Estimated by a model fitted to DFT

Formula	Space group	System	Method	Result
3C-SiC	F-43m	Fe on C's site next to interstitial F	surrogate HSE06 hybrid DFT	pairing energy (Fe_{C}• + F_{i}• ⇌ (Fe_{C}–F_{i})••, positive means attraction) 1.06 eV
beta-Ga2O3	-	complex formed by molybdenum on the gallium site and tin on the gallium site	ML-HSE06 hybrid DFT	pairing energy (neutral pair from neutral constituents, positive means attraction) -0.03 eV
InGaZnO4	P2/m	Hf on In's site next to La on Zn's site, an ordered alloy	surrogate HSE06 hybrid DFT	pairing energy (Hf_{In}• + La_{Zn}• ⇌ (Hf_{In}–La_{Zn})••, positive means attraction) -0.08 eV
AlN	-	complex formed by beryllium on the aluminum site and tin on the aluminum site	estimated HSE06 hybrid DFT	pairing energy (neutral pair from neutral constituents, positive means attraction) 4.39 eV